Machine-learning estimates for materials that may not exist.

compound  symmetry  theory  shear modulus μ [GPa]
Li<sub>5</sub>O<sub>12</sub>  P2/m  ML-r2SCAN  18.2
VTe<sub>3</sub>  P2<sub>1</sub>/c  ML-r2SCAN  13.0
KBa<sub>4</sub>Se<sub>5</sub>  I4/m  ML-r2SCAN  16.1
La5Y3  Pmmm  ML-r2SCAN  17.4